Estimates for ideal, clean interfaces

Task: estimate the ML-predicted r2SCAN+rVV10 result for an Er(0001)/InGaSb2(100) [zincblende (110)] junction (remark: this method failed a lab check: work of separation).
Answer: work of separation 2.2 J/m²

Q: What does ML-predicted r2SCAN+rVV10 give for a TiN(100)/Ru4Si3(001) junction?
A: The work of separation is 2.3 J/m².

Q: What does ML-predicted r2SCAN+rVV10 give for P4/mbm Mo3B2(201) on P63/mmc Zr(0001)?
A: The work of separation is 4.7 J/m².

Q: What does ML-predicted r2SCAN+rVV10 give for an Y2BiO2(103)/AlTi4N3(0001) junction?
A: The work of separation is 2.7 J/m².

Q: What does ML-predicted r2SCAN+rVV10 give for a KPrS2(0001)/CuInSe2(110) junction?
A: The work of separation is 0.4 J/m².

Q: What does ML-predicted r2SCAN+rVV10 give for P4/mmm MnPt(101) on Pm-3m LaMg(100)?
A: The work of separation is 2.6 J/m².

Task: estimate the ML-predicted r2SCAN+rVV10 result for P63/mmc Zr(10-11) on Pna21 BiInO3(010) (remark: this method failed a lab check: work of separation).
Answer: work of separation 4.7 J/m²

Q: What does ML-predicted r2SCAN+rVV10 give for P21/c MoO2(10-1) on Pm-3m ScRh3(110)?
A: The work of separation is 2.3 J/m².

Task: estimate the ML-predicted r2SCAN+rVV10 result for a TaNi3(010)/RbErS2(10-14) junction (remark: this method failed a lab check: work of separation).
Answer: work of separation 1.9 J/m²

Task: estimate the ML-predicted r2SCAN+rVV10 result for P6/mmm HfB2(11-20) on Immm LiC(011) (remark: this method failed a lab check: work of separation).
Answer: work of separation 1.9 J/m²

Task: estimate the ML-predicted r2SCAN+rVV10 result for a TiC(100)/V3B4(112) junction.
Answer: work of separation 3 J/m²

Task: estimate the ML-predicted r2SCAN+rVV10 result for a PtSe2(0001)/SiO2(101) (I-42d) junction (remark: this method failed a lab check: work of separation).
Answer: work of separation 0.9 J/m²

Q: What does ML-predicted r2SCAN+rVV10 give for a tetragonal YSi2(103)/PbI2(0001) junction (remark: this method failed a lab check: work of separation)?
A: The work of separation is 0.2 J/m².

Task: estimate the ML-predicted r2SCAN+rVV10 result for a La2O2S(01-11)/SrTiN2(001) junction.
Answer: work of separation 1 J/m²

Q: What does ML-predicted r2SCAN+rVV10 give for Fm-3m Ag(100) on P63/mmc Pt2Si3(10-10)?
A: The work of separation is 2 J/m².

Task: estimate the ML-predicted r2SCAN+rVV10 result for a ThN(100)/SrMg2N2(10-11) junction (remark: this method failed a lab check: work of separation).
Answer: work of separation 1.5 J/m²

Task: estimate the ML-predicted r2SCAN+rVV10 result for a MgAu(111)/Ti2AlN(0001) junction.
Answer: work of separation 3.2 J/m²

Q: What does ML-predicted r2SCAN+rVV10 give for a Nb2Se(001)/Ta5Ge3(110) junction?
A: The work of separation is 2.5 J/m².

Task: estimate the ML-predicted r2SCAN+rVV10 result for Im-3m Li(100) on P63/m Nb3S4(10-10).
Answer: work of separation 1.6 J/m²

Task: estimate the ML-predicted r2SCAN+rVV10 result for an InSe(0001) (P-6m2)/KYS2(0001) junction.
Answer: work of separation 0.2 J/m²

Q: What does ML-predicted r2SCAN+rVV10 give for Fm-3m Pd(110) on P6/mmm VB2(10-12)?
A: The work of separation is 4.4 J/m².

Q: What does ML-predicted r2SCAN+rVV10 give for a Cr3C2(001)/BaCO3(101) junction (remark: this method failed a lab check: work of separation)?
A: The work of separation is 0.9 J/m².

Q: What does ML-predicted r2SCAN+rVV10 give for P63/mmc Ti2GaN(0001) on Fm-3m TiN(100)?
A: The work of separation is 3.1 J/m².

Task: estimate the ML-predicted r2SCAN+rVV10 result for a HfN(100)/CaO2(001) junction (remark: this method failed a lab check: work of separation).
Answer: work of separation 5.6 J/m²